Surrogate-model predictions

| compound | space group | case | method | remark | result |
|---|---|---|---|---|---|
| gallium nitride GaN | - | Ag_{Ga}–C_{N} pair | estimated HSE06 | - | binding energy of the complex (Ag_{Ga} (q = 0) + C_{N} (q = -1) → (Ag_{Ga}–C_{N}) (q = -1), positive means attraction) 0.89 eV |
| monoclinic Ga2O3 | - | Ca_{Ga}–Sn_{Ga} pair | ML-predicted HSE06 | shallow levels aren't counted | (0/+1) thermodynamic transition level above the valence band edge 0.48 eV |
| corundum Al2O3 | R-3c, rhombohedral | vacancy-assisted diffusion of substitutional Cu on Al sites, -4 charge state | estimated r²SCAN | - | migration barrier 2.3 eV |
| 4H-SiC | - | Ru_{C}–V_{Si} pair | ML-HSE06 | - | binding energy of the complex (Ru_{C} (q = +2) + V_{Si} (q = 0) → (Ru_{C}–V_{Si}) (q = +2), positive means attraction) 5.32 eV |
| monoclinic HfO2 | P21/c | Cd on Hf's site next to interstitial Cu | estimated HSE06 | shallow levels aren't counted | (+1/+2) thermodynamic transition level above the valence band edge 0.29 eV |
| alpha-quartz GeO2 | P3121 | Mg on Ge's site next to Ti on Ge's site | ML-predicted HSE06 | shallow levels aren't counted | (-2/-1) thermodynamic transition level above the valence band edge 3.14 eV |
| monoclinic ZrO2 | P21/c, monoclinic | diffusion of interstitial Na, +1 charge state | ML-estimated HSE06 | - | migration barrier 2.29 eV |
| diamond cubic Si | Fd-3m | Bi on Si's site next to interstitial Co | ML-estimated HSE06 | shallow levels aren't counted | (0/+1) thermodynamic transition level below the conduction band edge 0.31 eV |
| aluminum nitride AlN | - | Ge_{Al}–Ni_{Al} pair | ML-HSE06 | - | binding energy of the complex (Ge_{Al} (q = +1) + Ni_{Al} (q = -1) → (Ge_{Al}–Ni_{Al}) (q = 0), positive means attraction) 0.52 eV |
| beta-Si3N4 | P63/m | interstitial Cr next to interstitial N | estimated HSE06 | - | binding energy of the complex (Cr_{i} (q = 0) + N_{i} (q = -3) → (Cr_{i}–N_{i}) (q = -3), positive means attraction) 1.51 eV |